Q: What does ML-HSE06 give for Ga on Se's site in AgGa5Se8 [P-42m] (remark: further charges may be stable)?
A: The transition level above valence band (+1/0) is 0.94 eV.

Task: estimate the ML-r2SCAN+rVV10 with HSE06 band edges result for an As dopant on a Te site (As<sub>Te</sub>) in trigonal InSiTe<sub>3</sub> [P-31m] (remark: further charges may be stable).
Answer: transition level above valence band (+1/0) 0.10 eV

Task: estimate the ML-HSE06 result for P on N's site in Cd2Ge2AsN3 [C2] (remark: further charges may be stable).
Answer: transition level above valence band (+1/0) 0.28 eV

Q: What does ML-HSE06 give for a Sr dopant on an Ag site (Sr<sub>Ag</sub>) in orthorhombic Ag<sub>2</sub>SnTeS<sub>2</sub> [Imm2] (remark: further charges may be stable)?
A: The transition level above valence band (+1/0) is 0.91 eV.